ML estimates for known or invented materials.

We ran ML-r²SCAN+rVV10 on melt-quenched amorphous S31Se23Si46 (remark: a learned potential made the glass) and found that its density (d) is 2.52 g/cc.
We ran ML-DFT-r2SCAN on a-Co32Ni43P25 (remark: a learned potential made the glass) and found that its density (d) is 7.93 g/cc.
When melt-quenched amorphous As6Ge22S12Se60 is calculated with ML-r²SCAN+rVV10 (remark: a learned potential made the glass), the density (d) is 3.91 g/cc.
When amorphous Zn72Mg10W10In8 oxide is calculated with ML-r²SCAN+rVV10 (remark: a learned potential made the glass), the density (d) is 5.85 g/cc.
We ran ML-r²SCAN+rVV10 on melt-quenched amorphous Si0.76La0.24O1.88 (remark: a learned potential made the glass) and found that its density (d) is 3.40 g/cc.
We ran ML-DFT-r2SCAN on a-Co38W62 (remark: a learned potential made the glass) and found that its density (d) is 16.20 g/cc.
When a-B16Fe62Nb22 is calculated with ML-DFT-r2SCAN (remark: a learned potential made the glass), the density (d) is 7.75 g/cc.
We ran ML-r²SCAN+rVV10 on melt-quenched amorphous Bi0.64Ti0.16Nb0.15Ta0.05O1.78 (remark: a learned potential made the glass) and found that its density (d) is 7.45 g/cc.
We ran ML-r²SCAN+rVV10 on melt-quenched amorphous Zr0.4Ta0.38Al0.22O2.08 (remark: a learned potential made the glass) and found that its density (d) is 6.18 g/cc.
We ran ML-r²SCAN+rVV10 on melt-quenched amorphous Te0.73B0.18Mg0.09O1.82 (remark: a learned potential made the glass) and found that its density (d) is 5.06 g/cc.
When a-B13Co80Y7 is calculated with ML-DFT-r2SCAN (remark: a learned potential made the glass), the density (d) is 7.97 g/cc.
When melt-quenched amorphous As28Ge6Se66 is calculated with ML-r²SCAN+rVV10 (remark: a learned potential made the glass), the density (d) is 4.34 g/cc.